{"formula": "Al-terminated V2AlC(0001) (211 MAX structure) covered by Ru(0001)", "xc": "ML-r2SCAN+rVV10", "remark": "this method failed a lab check", "W_sep [J m-2]": 4.87}